Surrogate-model predictions

formula & symmetry & system & theory & result \\
\hline
4H-SiC & - & Na_i interstitial beside Zn at a Si site & ML-estimated HSE06 & E_B (neutral) 3.58 eV \\
bulk 2H-WSe2 & - & La-on-W substitution directly beside P occupying one Se site & ML-predicted HSE06 & charge-conserving binding energy for La_W(-1) + P_Se(-1) → La_W–P_Se(-2) -0.42 eV \\
rhombohedral perovskite LaAlO3 & - & nearest-neighbor pair of Si on the La site and Na replacing a La atom & ML-predicted HSE06 & binding energy with the Fermi level at the valence band's top 0.5 eV \\
hexagonal La2O3 & P-3m1 & gallium replacing a lanthanum atom next to a H_i interstitial & estimated HSE06 & neutral binding energy 1.01 eV \\
rutile TiO2 & P42/mnm & B_Ti-Fe_Ti complex & ML-predicted HSE06 & complex binding energy for total charge +2 0.44 eV \\
monoclinic HfO2 & P21/c & Be_Hf-Zr_Hf complex & ML-estimated HSE06 & binding energy of the pair in charge state +1 0.14 eV \\
bulk 2H-MoS2 & - & B on Mo's site next to interstitial O & ML-HSE06 & charge-neutral pair binding energy 0.77 eV \\
InGaZnO4 & P2/m & Cd on the Zn sublattice and Re on the In sublattice side by side, an ordered alloy & ML-HSE06 & binding energy of the complex formed via Cd_Zn(0) + Re_In(+1) → Cd_Zn–Re_In(+1) 0.13 eV \\
monoclinic ZrO2 & - & Sc at a Zr site paired with a Na_i interstitial & ML-estimated HSE06 & binding energy in the neutral charge state 5 eV \\
HfZrO4 & Pc & V_O defect as a nearest neighbour of As occupying one Hf site, an ordered alloy & estimated HSE06 & binding energy of the -2 complex 1.72 eV \\
zinc-blende ZnS & - & nitrogen on the sulfur site paired with an extra, interstitial copper atom & ML-predicted HSE06 & complex binding energy with E_F at mid-gap 1.09 eV \\
rutile SnO2 & P42/mnm & Al_Sn-Ca_Sn pair & ML-HSE06 & neutral complex dissociation energy 1.18 eV \\
tetragonal SrTiO3 & - & Al at a Sr site next to a C atom occupying an O site & ML-estimated HSE06 & neutral complex dissociation energy 1.41 eV \\
C & Fd-3m & Te in place of one C atom paired with W on the C site & ML-predicted HSE06 & binding energy (positive if they attract) (Te_C(0) + W_C(-1) → Te_C–W_C(-1)) 2.93 eV \\
β-Ga2O3 & - & Ca_Ga-Y_Ga complex & surrogate HSE06 & binding energy of the neutral pair 0.09 eV \\
diamond-cubic Ge & Fd$\bar{3}$m, #227 & vanadium at a substitutional site paired with oxygen at a substitutional site & surrogate DFT-HSE06 & pair binding energy (positive if bound) for O$_{\mathrm{Ge}}^{0}$ + vanadium$_{\mathrm{Ge}}^{+}$ -> (O$_{\mathrm{Ge}}$–vanadium$_{\mathrm{Ge}}$)$^{+}$ 1.54 eV \\